| Crystal | Space group | Method | ε(0) |
|---|---|---|---|
| Ba2Cd(BO3)2 | P21 | ML-DFT-r2SCAN | 10.3 |
| Al2Ge2O7 | C2/c, monoclinic | ML-r2SCANh | 7.2 |
| SrY6Si3B6O24F2 | P3m1, trigonal | ML-DFT-r2SCAN | 10.1 |
| ZnIn6SiAs2Se9 | P3m1, trigonal | ML-r2SCAN+rVV10 | 10.6 |
| FeNbS4 | P-421m, tetragonal | ML-r2SCAN+U, with HSE06's ε∞ | 27.6 |
| SrPa2O6 | P-31m, trigonal | ML-r2SCANh | 14.8 |
| SrSnTe2 | R-3m, rhombohedral | ML-r2SCAN and r2SCAN+rVV10 | 58.1 |
| H7C6NO | P-1, triclinic | ML-r2SCANh | 3.79 |
| ZnSiF6 | R-3, rhombohedral | ML-r2SCAN+U and HSE06 | 5.40 |
| ZnGaIrO5 | P-1, triclinic | ML-PBEsol+U | 22.0 |
| HfGeO4 | I41/amd, tetragonal | ML-r2SCAN+U and HSE06 | 12.9 |
| CaMn(BO3)2 | P-3, trigonal | ML-r2SCAN+U, with HSE06's ε∞ | 9.9 |
| Ca3Zr2O7 | I4/mmm, tetragonal | ML-DFT-r2SCAN | 68 |
| K3Rb2Al10Sb5O30 | Cm, monoclinic | ML-DFT-r2SCAN | 8.5 |
| BaBe2Ge2O7 | Pmn21, orthorhombic | ML-r2SCAN0 | 9.0 |
| HfCoBi | F-43m, cubic | ML-DFT-r2SCAN | 27.2 |